# Machine-learning estimates for possibly hypothetical materials (not simulated directly)

crystal; method; result
1L-BiOCl/Au(110) interface; ML-r2SCAN+rVV10; unrelaxed work of separation 0.44 J/m²
SnO2(110)/CaAgAs(10-10) heterostructure; ML-r2SCAN+rVV10 with HSE06 band edges; valence offset (film less substrate) -3.50 eV